Estimated by a model fitted to DFT

crystal & theory & remark & work of separation (WoS) [J m-2] \\
\hline
P-6m2 WC(11-20) on R-3m LaSb5O12(10-14) & estimated r2SCAN+rVV10 & this method failed a lab check: work of separation & 2.35 \\
Pd₃Sn (110) [Pm3̄m]/SrZnO₂ (100) [Pnma] & estimated r2SCAN+rVV10 & this method failed a lab check: work of separation & 1.01 \\
NbGa₃ (101) [I4/mmm]/Nb₃Si₂ (100) [P4/mbm] & estimated r2SCAN+rVV10 & - & 3.66 \\
NdS (100) [Fm3̄m]/BaCu₄S₃ (010) [Cmcm] & estimated r2SCAN+rVV10 & this method failed a lab check: work of separation & 0.84 \\